Estimated by a model fitted to DFT

Compound	Theory	Work of separation W_sep [J m⁻²]
Sr₂SnS₄(100) (Ama2)/Cu₂GeS₃(010) (Cc) interface	ML-r²SCAN+rVV10	0.72